# Values estimated by a neural network for materials that may not exist

Zn(0001) on top of Sr-terminated orthorhombic perovskite-structured SrHfO3(101) was studied in ML-r2SCAN+rVV10 with HSE06 band edges, where its electron Schottky barrier equals 2.38 eV.